{"formula": "La₆Cd₂₃Si", "sg": "Fm3̄m, #225", "xc": "ML-r2SCAN, quasi-harmonic to first order", "r2SCAN-calculated average linear thermal expansivity at T = 300 K [×10⁻⁶ K⁻¹]": 18.5}
{"formula": "Ar(111) (Fm3̄m) covered by Al(111) (Fm3̄m)", "xc": "ML-r2SCAN+rVV10 with HSE06 band edges", "remark": "this method failed a lab check", "electron injection barrier [eV]": 3.56}
{"formula": "Cs₂K₂Cd₂Ag₂S₉", "sg": "P1̄, #2", "case": "(010)-oriented surface", "xc": "ML-r2SCAN+rVV10", "surface energy γ [J m-2]": 0.32}
{"formula": "non-crystalline 76.5SiO₂-11.7La₂O₃-11.7Sc₂O₃ (mol%)", "xc": "ML-r2SCAN meta-GGA", "remark": "a learned potential made the glass", "formation energy E_f [eV per atom]": -3.22}